A fitted model's guesses for real and hypothetical materials.

We ran ML-r2SCAN on LaScN2 (space group P4/nmm) (remark: without LO-TO splitting) and found that its highest phonon wavenumber at q = 0 (without LO–TO splitting) is 654 cm⁻¹.
When the Ta-W-Co compound TaWCo2 (space group Pmma) is calculated with ML-r2SCAN, the E_form is 0.0 eV/atom.